Machine-learning estimates for known or invented materials (not simulated directly):

## Co2FeB [Fm-3m]
ML-r2SCAN, quasi-harmonic to first order results
mean linear thermal expansion at 300 K by r2SCAN: 9 10⁻⁶/K

## Sc2Ge3Co [#212]
ML-r2SCAN, quasi-harmonic to first order results
mean linear thermal expansion at 300 K by r2SCAN: 13 10⁻⁶/K

## AlMn2C [#194]
ML-r2SCAN, quasi-harmonic to first order results
mean linear thermal expansion at 300 K by r2SCAN: 10 10⁻⁶/K

## Sr2Ge3 [#12]
ML-DFT (r2SCAN) results
mean linear thermal expansion at 300 K: 16 ppm/K

## Pd3Fe [#221]
ML-DFT (r2SCAN) results
mean linear thermal expansion at 300 K: 13 ppm/K

## Sn2NiHf [#63]
ML-DFT (r2SCAN) results
mean linear thermal expansion at 300 K: 13 ppm/K

## Ag2RhMg3 [#123]
ML-r2SCAN, quasi-harmonic to first order results
mean linear thermal expansion at 300 K by r2SCAN: 17 10⁻⁶/K

## Ru2CsP2 [#139]
ML-r2SCAN, quasi-harmonic to first order results
mean linear thermal expansion at 300 K by r2SCAN: 12 10⁻⁶/K

## Pd5MgP [#123]
ML-r2SCAN, quasi-harmonic to first order results
mean linear thermal expansion at 300 K by r2SCAN: 12 10⁻⁶/K

## ReV6Ta5B28 [#12]
ML-DFT (r2SCAN) results
mean linear thermal expansion at 300 K: 6 ppm/K

## Zn3RuZr4 [#123]
ML-r2SCAN, quasi-harmonic to first order results
mean linear thermal expansion at 300 K by r2SCAN: 9 10⁻⁶/K

## MgBa4S5 [#119]
ML-DFT (r2SCAN) results
mean linear thermal expansion at 300 K: 14 ppm/K

## BeSiO3 [#14]
ML-r2SCAN, quasi-harmonic to first order results
mean linear thermal expansion at 300 K by r2SCAN: 4 10⁻⁶/K

## In2CdS4 [#63]
ML-r2SCAN, quasi-harmonic to first order results
mean linear thermal expansion at 300 K by r2SCAN: 11 10⁻⁶/K

## CuGeTeO6 [#149]
ML-r2SCAN, quasi-harmonic to first order results
mean linear thermal expansion at 300 K by r2SCAN: 9 10⁻⁶/K

## Mn15NiBSb14 [Fm-3m]
ML-r2SCAN, quasi-harmonic to first order results
mean linear thermal expansion at 300 K by r2SCAN: 16 10⁻⁶/K

## ZnMnB2O6 [#148]
ML-DFT (r2SCAN) results
mean linear thermal expansion at 300 K: 7 ppm/K

## Al3ZnSc3Ge2 [#189]
ML-r2SCAN, quasi-harmonic to first order results
mean linear thermal expansion at 300 K by r2SCAN: 13 10⁻⁶/K

## La2Hf2O7 [Fd-3m]
ML-r2SCAN, quasi-harmonic to first order results
mean linear thermal expansion at 300 K by r2SCAN: 9 10⁻⁶/K

## Hf8Ti3Ta5Y12 [P6mm]
ML-r2SCAN, quasi-harmonic to first order results
mean linear thermal expansion at 300 K by r2SCAN: 8 10⁻⁶/K

## GaCr3Pt3Ge [#206]
ML-r2SCAN, quasi-harmonic to first order results
mean linear thermal expansion at 300 K by r2SCAN: 12 10⁻⁶/K

## Hf2Ir5Be2Al [P4/mbm]
ML-r2SCAN, quasi-harmonic to first order results
mean linear thermal expansion at 300 K by r2SCAN: 7 10⁻⁶/K

## Na2Ge2Se3 [P213]
ML-r2SCAN, quasi-harmonic to first order results
mean linear thermal expansion at 300 K by r2SCAN: 29 10⁻⁶/K

## Be8Al2SiO14BF [#160]
ML-r2SCAN, quasi-harmonic to first order results
mean linear thermal expansion at 300 K by r2SCAN: 4 10⁻⁶/K